# Output of a DFT surrogate for materials that may not exist (not first-principles results)

[ML-r2SCAN] GaSi3N5 [P63/m], V_N^{×} defect, N-rich: formation energy = 4.5 eV
[ML-r2SCAN+rVV10] C11H16N3O8P [P-1], V_N^{×} defect, N-rich: formation energy = 1.9 eV
[ML-r2SCAN] Ba2Sb2O5 [C2/m], V_O^{×} defect, O-rich: formation energy = 3.4 eV
[ML-r2SCAN+rVV10] P2S3 [P21/c], V_P^{×} defect, P-rich: formation energy = 1.6 eV
[ML-r2SCAN] Ba3AgBi4O12 [Im-3m], neutral Ba vacancy, Ba-rich: formation energy = 7.5 eV
[ML-HSE06] Ca3Ga2O6 [I4/mmm], V_O^{×} defect, O-rich: formation energy = 4.5 eV
[ML-r2SCAN+U] Ba2Mn(BO3)2 [C2/m], neutral O vacancy, O-rich: formation energy = 6.3 eV
[ML-r2SCAN] ThPt2V4 [P42/mnm], v_V^{×} defect, V-rich: formation energy = 1.8 eV
[ML-r2SCAN+rVV10] Ra3Mg2Si2Se [I4cm], V_Se^{×} defect, Se-rich: formation energy = 4.8 eV
[ML-r2SCAN] ZnCd2NiBi2 [I4/mcm], neutral Cd vacancy, Cd-rich: formation energy = 0.4 eV
[ML-r2SCAN] AlNbO4 [Pm-3], V_O^{×} defect, O-rich: formation energy = 6.2 eV
[ML-r2SCAN] Cu2Cr2GeO6 [C2/m], V_O^{×} defect, O-rich: formation energy = 4.6 eV
[ML-r2SCAN] Y8MnPdPt4 [F-43m], V_Pd^{×} defect, Pd-rich: formation energy = 2.1 eV
[ML-r2SCAN] Ra2PaAmO6 [Fm-3m], V_O^{×} defect, O-rich: formation energy = 5.9 eV
[ML-r2SCAN] LiSb2 [Pnnm], V_Li^{×} defect, Li-rich: formation energy = 1.6 eV
[ML-r2SCAN] ZnGd4O7 [P-1], V_Zn^{×} defect, Zn-rich: formation energy = 4.7 eV